A fitted model's guesses for materials that may not exist (not first-principles results):

Formula, Symmetry, Case, Functional, Remark, Result
triclinic NiPt, "P-1, no. 2", -, ML-DFT-r2SCAN, -, plasma frequency 4.95 eV
rhombohedral CaCl5CsMn, "R-3m, no. 166", -, ML-DFT-HSE06, -, predicted band gap 5.73 eV
monoclinic In7O12Sc, "Cm, no. 8", -, ML-DFT-HSE06, -, predicted band gap 2.87 eV
LaSn3 on AlGaSb2(001), -, -, ML-DFT-r2SCAN, -, interface energy 0.04 J/m²
orthorhombic BiInS3, "Pnma, no. 62", hydrogen at an interstitial site (H_i), ML-DFT-HSE06, further charges may be stable, transition level above valence band (+1/0) 2.15 eV
NaInSb4, F222, -, ML-G0W0 with spin-orbit coupling, -, predicted band gap 0.82 eV
amorphous As6Sb66Te28, -, -, ML-r2SCAN+rVV10, a learned potential made the glass, formation energy 0.08 eV/atom
AuCa on amorphous ZrO2, -, -, ML-DFT-r2SCAN, a learned potential made the glass, unrelaxed work of separation 2.45 J/m²
tetragonal DyIn3Mg2, "P4/mmm, no. 123", -, ML-DFT-r2SCAN, -, plasma frequency 5.62 eV
NbAl3/ZnS(001) interface, -, -, ML-r2SCAN with HSE06 band edges, this method failed a lab check, electron barrier 0.91 eV
a-Si0.64Al0.36O0.75N0.72, -, -, ML-r2SCAN+rVV10, a learned potential made the glass, formation energy -2.04 eV/atom
tetragonal Al4GeSb2Te, "I-4, no. 82", "neutral aluminum-site vacancy (V_Al), Al-rich", ML-r2SCAN+rVV10, -, defect formation energy 2.51 eV
hexagonal Al2FeZr6, "P-62m, no. 189", (21-31) surface plane, ML-DFT-r2SCAN, -, work function 3.67 eV
orthorhombic AsF4P3Sr8, "Aea2, no. 41", -, ML-DFT-HSE06, -, electronic permittivity 5.20
triclinic C3HgLiN3O3, "P-1, no. 2", -, ML-DFT-r2SCAN, -, mean electron mass 2.17 electron masses
orthorhombic KN30W19, "Amm2, no. 38", (111) surface plane, ML-DFT-r2SCAN, -, work function 4.54 eV